compound & method & interface energy per unit area [J m-2] \\
\hline
Rh2Si/4H-SiC(0001) metal-semiconductor junction & ML-DFT-r2SCAN & 1.4 \\
Ta2Co/Si(111) metal-semiconductor junction, with interfacial Ti & ML-DFT-r2SCAN & 0.0 \\
ScGa/AlGaAs2(110) metal-semiconductor junction & ML-DFT-r2SCAN & -0.2 \\
VIr/AlSb(001) metal-semiconductor junction & ML-DFT-r2SCAN & 0.8 \\